Machine-learning estimates, not calculations

We ran estimated HSE06 on the nearest-neighbour configuration of substitutional P on the Si site and interstitial Cr in alpha-quartz SiO2 (remark: shallow levels aren't counted) and found that its +2/+1 charge-state transition energy above the VBM is 2.92 eV.

When the Ni_i defect immediately neighbouring an interstitial Mn atom in 4H-SiC is calculated with surrogate HSE06 (remark: shallow levels aren't counted), the position of the +1/0 level above the VBM is 2.1 eV.

When the Sc_Hf-Cr_i complex in monoclinic HfO2 is calculated with ML-estimated HSE06 (remark: shallow levels aren't counted), the +2/+1 level relative to the VBM is 2.43 eV.

We ran surrogate HSE06 on the As_N-Na_i complex in α-GaN (remark: shallow levels aren't counted) and found that its +2/+1 level, VBM-referenced is 0.02 eV.

When a nearest-neighbor pair of indium in place of one silicon atom and a boron atom occupying a silicon site in Si2N2O [Cmc21] is calculated with surrogate HSE06 (remark: shallow levels aren't counted), the ε(0/-1) above the valence band maximum is 1.24 eV.

When Y on Be's site next to interstitial H in wurtzite BeO [P63mc] is calculated with ML-estimated HSE06 (remark: shallow levels aren't counted), the 0/-2 charge-state transition energy above the VBM is 8.85 eV.

We ran ML-estimated HSE06 on a nearest-neighbor pair of a Fe_i interstitial and tantalum on the silicon site in β-Si3N4 (remark: shallow levels aren't counted) and found that its transition level above valence band (0/-1) is 4.33 eV.

When a vacant N site immediately neighbouring one Nb atom in place of a host Al atom in wurtzite AlN [P63mc] is calculated with estimated HSE06 (remark: shallow levels aren't counted), the +4/+3 level, VBM-referenced is 0.16 eV.